Estimates for ideal, clean interfaces

Compound  Functional  Remark  Ideal work of separation [J/m^2]
ZrTe (101̄0) [P6̄m2] on Ru₅Si₃ (110) [Pbam]  estimated r²SCAN+rVV10  -  1.96
Y₂C (101̄4) [R3̄m] on K₂PtS₂ (001) [Immm]  estimated r²SCAN+rVV10  this method failed a lab check: work of separation  0.81
SnF₄ (001) [I4/mmm] on OsAs₂ (101) [Pnnm]  estimated r²SCAN+rVV10  -  0.63
ZrSiS (001) [P4/nmm] on Rb₂Se₃ (010) [Cmc2₁]  estimated r²SCAN+rVV10  this method failed a lab check: work of separation  0.33
Sc(0001) on Sc2Si2O7(110) (thortveitite structure)  estimated r²SCAN+rVV10  this method failed a lab check: a work of adhesion's change between two substrates  1.59
LaRh₂ (110) [Fd3̄m] on Pt (110) [Fm3̄m]  estimated r²SCAN+rVV10  -  4.87
Ba₃As₂O₈ (011̄2) [R3̄m] on ZnAl₂O₄ (110) [Fd3̄m]  estimated r²SCAN+rVV10  -  1.69
TiTc (100) [Pm3̄m] on Ir₂P (100) [Fm3̄m]  estimated r²SCAN+rVV10  -  5.4
Mg (101̄0) [P6₃/mmc] on VRh₃ (111) [Pm3̄m]  estimated r²SCAN+rVV10  -  3.14
Zn (0001) [P6₃/mmc] on NaLuS₂ (0001) [R3̄m]  estimated r²SCAN+rVV10  this method failed a lab check: work of separation  0.47
ThIr₅ (0001) [P6/mmm] on Mg₂Ge (111) [Fm3̄m]  estimated r²SCAN+rVV10  this method failed a lab check: work of separation  3.37
Sb₂Te (0001) [P3̄m1] on GaS (0001) [P6₃/mmc]  estimated r²SCAN+rVV10  this method failed a lab check: work of separation  0.21
I4/mmm Mn2Au(001) on P-3m1 NiTe2(0001)  estimated r²SCAN+rVV10  -  1.91
Mo(110) on TiSi(110) (FeB structure)  estimated r²SCAN+rVV10  this method has passed no lab check, and failed one on pairs that react  3.87
Fm-3m PtIn2(110) on Pm-3m ThTe(110)  estimated r²SCAN+rVV10  -  1.78
Fm-3m TaC(100) on Fm-3m InTe(100)  estimated r²SCAN+rVV10  -  1.26
W (110) [Pm3̄n] on Zr₅Ge₃ (101̄0) [P6₃/mcm]  estimated r²SCAN+rVV10  -  4.24
HfSiO₄ (101) [I4₁/amd] on YNiSb (110) [F4̄3m]  estimated r²SCAN+rVV10  -  1.57
F-43m HoNiSb(110) on F-43m YNiBi(110)  estimated r²SCAN+rVV10  -  2.74
NbTe₄ (111) [P4/mcc] on CdTe (111)B [F4̄3m]  estimated r²SCAN+rVV10  this method failed a lab check: work of separation  0.53
Fd-3m NdPt2(110) on Pm-3m Ca3PN(110)  estimated r²SCAN+rVV10  this method failed a lab check: work of separation  1.87
HfIr₃ (111) [Pm3̄m] on As (0001) [R3̄m]  estimated r²SCAN+rVV10  -  2.38
ZrGe (001) [Pnma] on HgIn (011̄2) [R3̄m]  estimated r²SCAN+rVV10  -  1.47
Pnma Ca2Si(001) on R-3c MgCO3(10-14)  estimated r²SCAN+rVV10  -  0.79